| crystal | symmetry | theory | result |
|---|---|---|---|
| CdFeInO4 | Imma | ML-r2SCAN shifted to the HSE06 gap | refractive index at long wavelengths 2.06 |
| ScInGeBr6 | P312, trigonal | ML-r2SCAN+rVV10 | distance to the next conduction band 0.02 eV |